Estimated by a model fitted to DFT

We ran surrogate HSE06 on a gallium–tin defect pair (Ga<sub>N</sub>–Sn<sub>Al</sub>) in AlN (remark: shallow levels aren't counted) and found that its E(2+/3+) - E<sub>VBM</sub> is 0.97 eV.
We ran estimated HSE06 on Be on Al's site next to Ti on Al's site in alpha-Al2O3 (R-3c) (remark: shallow levels aren't counted) and found that its E(0/1+) - E<sub>VBM</sub> is 0.69 eV.
When a germanium–cobalt defect pair (Ge<sub>Ga</sub>–Co<sub>i</sub>) in InGaZnO<sub>4</sub> (P2/m, No. 10) (modeled as an ordered alloy) is calculated with surrogate HSE06 (remark: shallow levels aren't counted), the E(2+/3+) - E<sub>VBM</sub> is 1.45 eV.
We ran ML-predicted HSE06 on Nb on Hf's site next to Ta on Hf's site in monoclinic HfO2 (P21/c) (remark: shallow levels aren't counted) and found that its E(2-/1-) - E<sub>VBM</sub> is 5.38 eV.
We ran estimated HSE06 on an indium–zirconium defect pair (In<sub>Mo</sub>–Zr<sub>Mo</sub>) in 2H-MoS<sub>2</sub> (P6<sub>3</sub>/mmc, No. 194) (remark: shallow levels aren't counted) and found that its E(3-/2-) - E<sub>VBM</sub> is 0.57 eV.
When a scandium–vacancy defect pair (Sc<sub>In</sub>–V<sub>In</sub>) in cubic In<sub>2</sub>O<sub>3</sub> is calculated with surrogate HSE06 (remark: shallow levels aren't counted), the E(0/1+) - E<sub>VBM</sub> is 1.02 eV.
When Al on W's site next to Re on W's site in 2H-WS2 (P63/mmc) is calculated with ML-HSE06 (remark: shallow levels aren't counted), the E(1-/0) - E<sub>VBM</sub> is 0.01 eV.
We ran ML-HSE06 on a carbon–sodium defect pair (C<sub>Ca</sub>–Na<sub>i</sub>) in CaF<sub>2</sub> (Fm-3m, No. 225) (remark: shallow levels aren't counted) and found that its E(1-/1+) - E<sub>VBM</sub> is 6.18 eV.
When a niobium–vacancy defect pair (Nb<sub>Ga</sub>–V<sub>In</sub>) in CuAu-I ordered In<sub>0.5</sub>Ga<sub>0.5</sub>As (modeled as an ordered alloy) is calculated with ML-HSE06 (remark: shallow levels aren't counted), the E(1-/0) - E<sub>VBM</sub> is 0.59 eV.
We ran ML-estimated HSE06 on a bismuth–zinc defect pair (Bi<sub>C</sub>–Zn<sub>Si</sub>) in 4H-SiC (remark: shallow levels aren't counted) and found that its E(1-/0) - E<sub>VBM</sub> is 1.5 eV.
When a hafnium–titanium defect pair (Hf<sub>Mg</sub>–Ti<sub>Mg</sub>) in MgO is calculated with estimated HSE06 (remark: shallow levels aren't counted), the E(1-/0) - E<sub>VBM</sub> is 6.5 eV.
We ran surrogate HSE06 on a calcium–molybdenum defect pair (Ca<sub>Y</sub>–Mo<sub>Y</sub>) in bixbyite Y<sub>2</sub>O<sub>3</sub> (remark: shallow levels aren't counted) and found that its E(2-/1-) - E<sub>VBM</sub> is 5.3 eV.